Surrogate-model predictions

With ML-DFT-HSE06, we obtain for the Ba_Hf–Mo_Hf complex in baddeleyite-type hafnium dioxide (remark: shallow levels aren't counted) a triple donor level (3+/2+) above Ev of 0.17 eV.